Neural-network predictions for possibly hypothetical materials (not simulated directly).

compound	symmetry	theory	remark	result
Nb2AgGe	Fm-3m	ML-DFT (r2SCAN)	-	ħω_p 5.0 eV
GaAs/SiGe (Ge fraction 0.53125) heterojunction (substrate: In0.5Al0.5As(001))	-	ML-HSE06 with spin–orbit coupling	this method failed a lab check	valence-band edge of GaAs above that of Si0.46875Ge0.53125 -0.2 eV
glassy 84.4MgO-15.6Al2O3 (mol%)	-	ML-DFT (r2SCAN)	a learned potential made the glass	estimated Eg (with band tails) 3.5 eV
monoclinic InGeSiP	Cc	ML-DFT (r2SCAN)	-	bulk modulus B 74 GPa